Estimated by a model fitted to DFT

Calculations on the first-neighbour pair formed by one Na atom in an interstitial position and a vacant Si site in Si-I with ML-estimated HSE06 yield a neutral binding energy of 1.45 eV.